Machine-learning estimates, not calculations

At the ML-estimated r2SCAN+rVV10 level, a hexagonal LaGa₂(101̄1)/rhombohedral Bi(0001) junction shows an interface separation energy of 0.89 J/m2. At the ML-estimated r2SCAN+rVV10 level, the V(110)–Ta₃N₅(011) interface (remark: this method failed its lab check) shows a work of interfacial separation per unit area of 3.61 J/m2. At the ML-estimated r2SCAN+rVV10 level, an anti-ThCr2Si2-type Gd₂BiO₂(101)/tetragonal TeO₂(100) junction (remark: this method failed a lab check: work of separation) shows an interface separation energy of 1.25 J/m2. At the ML-estimated r2SCAN+rVV10 level, a Td-WTe₂(001)/hexagonal Mo₂GaC(101̄2) junction shows an interface separation energy of 1.1 J/m2. At the ML-estimated r2SCAN+rVV10 level, Fm-3m ZrB12(100) on Fm-3m Co(111) shows an interface separation energy of 4.46 J/m2. At the ML-estimated r2SCAN+rVV10 level, a hexagonal Ru(0001)/trigonal PtSe₂(0001) junction shows an interface separation energy of 1.97 J/m2. At the ML-estimated r2SCAN+rVV10 level, Pm-3n Mo3Ge(100) on Fm-3m ThGe(100) shows an interface separation energy of 2.71 J/m2. According to ML-estimated r2SCAN+rVV10, a cubic AlP(110)/monoclinic Cu₂SiSe₃(010) junction has an interface separation energy of 1.78 J/m2. At the ML-estimated r2SCAN+rVV10 level, a tetragonal Zr₃Te(110)/hexagonal Re(101̄0) junction shows an interface separation energy of 4.75 J/m2. At the ML-estimated r2SCAN+rVV10 level, P63/mmc C(0001) on Im-3m Li(100) shows an interface separation energy of 0.8 J/m2. According to ML-estimated r2SCAN+rVV10, a CsCl-type PrCd(100)/tetragonal Pt₃Ge(112) junction has an interface separation energy of 4.01 J/m2. According to ML-estimated r2SCAN+rVV10, a bcc Mo(100)/L21 Co₂FeAl(110) junction has an interface separation energy of 4.57 J/m2. At the ML-estimated r2SCAN+rVV10 level, P42/mnm RuO2(110) on Pmmn Cu3Ge(100) shows an interface separation energy of 1.72 J/m2. According to ML-estimated r2SCAN+rVV10, P4/mmm FePt(001) on P4/nmm LaCuOS(102) (remark: this method failed a lab check: work of separation) has an interface separation energy of 2.05 J/m2. According to ML-estimated r2SCAN+rVV10, a tetragonal TiAl(001)/orthorhombic Nb₂C(100) junction has an interface separation energy of 4.12 J/m2. At the ML-estimated r2SCAN+rVV10 level, I41md TaP(103) on Cmcm CrB(111) shows an interface separation energy of 2.94 J/m2. At the ML-estimated r2SCAN+rVV10 level, R-3m Sr2NBr(10-14) on Fm-3m Mg2Si(111) shows an interface separation energy of 0.94 J/m2. At the ML-estimated r2SCAN+rVV10 level, P-421c Pd4S(110) on I4/mmm Y2BiO2(101) shows an interface separation energy of 2.58 J/m2. At the ML-estimated r2SCAN+rVV10 level, a NaCl-type ThSe(100)/half-Heusler YPtSb(100) junction (remark: this method failed a lab check: work of separation) shows an interface separation energy of 1.17 J/m2. At the ML-estimated r2SCAN+rVV10 level, a rock-salt KF(100)/cubic LiCl(100) junction shows an interface separation energy of 0.33 J/m2. According to ML-estimated r2SCAN+rVV10, a L12 ThRh₃(100)/hexagonal TaS₂(0001) junction has an interface separation energy of 2.58 J/m2. At the ML-estimated r2SCAN+rVV10 level, a rhombohedral Zr₃O(0001)/γ′-Cu₃Al(001) junction shows an interface separation energy of 3.66 J/m2. According to ML-estimated r2SCAN+rVV10, an orthorhombic PdGe(011)/FeB-type ZrGe(001) junction has an interface separation energy of 1.91 J/m2. According to ML-estimated r2SCAN+rVV10, a B20 PdGa(110)/rhombohedral AlF₃(101̄4) junction (remark: this method failed a lab check: work of separation) has an interface separation energy of 0.37 J/m2.